Estimated by a model fitted to DFT

A Ge–Si defect pair (GeGa–SiN) in gallium(III) nitride (GaN) was studied in ML-HSE06 (remark: shallow levels aren't counted), where its trap level Et − Ev (2+/+) equals 0.57 eV.